Properties predicted by machine learning for real and hypothetical materials (not calculations):

ML-HSE06+SOC predicts that the junction between Si1−xGex (x = 0.9375) and Si1−xGex (x = 0.15625), strained to Si (001) (remark: this method failed a lab check) has a valence band offset ΔE_v (positive if lower in Si0.84375Ge0.15625) of 0.82 eV.
ML-r2SCAN+rVV10 predicts that the Pm-3m TaIr3 (111)/Fm-3m CaO (100) interface, fit 2 (remark: this method failed a lab check) has an ideal work of separation of 1.26 J/m2.
ML-HSE06 predicts that the (101) Rb2Li2GeO4 surface (P-1, No. 2) (from the bulk band edges) has an ionization energy of 4.80 eV.
an ML model of a learned potential predicts that amorphous Sb66Mg34 oxynitride with 40% N has a mass density (ρ) of 4.68 g/cc.
ML-r2SCAN predicts that KCuThSe3 (Cmcm, No. 63) has an electronic dielectric constant of 5.82.
ML-HSE06 predicts that iron at the selenium position (Fe_{Se}) in CaSe (Fm-3m, No. 225) (remark: further charges may be stable) has a (+1/0) CTL above the VBM of 1.20 eV.
ML-r2SCAN+rVV10 with HSE06 band edges gives the Fm-3m CdO (100)/Fd-3m ZnAl2S4 (110) heterojunction a valence band offset ΔE_v (positive if lower in ZnAl2S4) of 0.07 eV.
ML-r2SCAN predicts that the Ti_Mg + Mg_Ti antisite pair in MgTiN2 (Pna2_1, No. 33) (charge: 0) has an antisite pair formation energy (nearby sites) of 1.50 eV.